Estimates from a network trained on simulations (not first-principles results):

Q: What does ML-DFT-PBEsol give for the (010) surface of Co2AsP (P21/m)?
A: The WF is 5.05 eV.

Q: What does ML-DFT-r2SCAN give for ScGaCuO$_4$ (I$\bar{4}$, No. 82)?
A: The predicted VBM–CBM gap is 1.09 eV.

Task: estimate the ML-r²SCAN+rVV10 result for Sr3N2 (C2/m).
Answer: predicted VBM–CBM gap 0.70 eV

Task: estimate the ML-DFT-r2SCAN result for Eu$_2$MgIrO$_6$ (P222$_1$, No. 17) (remark: without LO-TO splitting).
Answer: maximum zone-center phonon frequency (no LO-TO splitting) 693 cm⁻¹